Estimates for ideal, clean interfaces

* HgCdTe2(112) [zincblende (110)] covered by PtSe2(0001): surrogate r²SCAN+rVV10 (remark: this method failed a lab check: work of separation) work of separation 0.27 J/m²
* P63/mmc NiSb(10-10) on Pm-3m TiRe(100): surrogate r²SCAN+rVV10 work of separation 3.17 J/m²
* Li(110) on LaScO3(001) (orthorhombic perovskite structure): surrogate r²SCAN+rVV10 (remark: this method failed a lab check: a work of adhesion's change between two substrates) work of separation 1.14 J/m²
* Ge2As2Te5(0001) covered by AlN(0001)B: surrogate r²SCAN+rVV10 work of separation 0.77 J/m²
* Ag(001) on ZrN(110) (rock salt structure): surrogate r²SCAN+rVV10 (remark: this method has passed no lab check, and failed one on pairs that react) work of separation 2.11 J/m²
* Os(0001) on YAlO3(001) (orthorhombic perovskite structure): surrogate r²SCAN+rVV10 (remark: this method failed a lab check: a work of adhesion's change between two substrates) work of separation 1.69 J/m²
* Pnnm FeP2(101) on P4/nmm PbClF(001): surrogate r²SCAN+rVV10 work of separation 0.68 J/m²
* CuGaSe2(110) covered by CaZrO3(001): surrogate r²SCAN+rVV10 work of separation 0.98 J/m²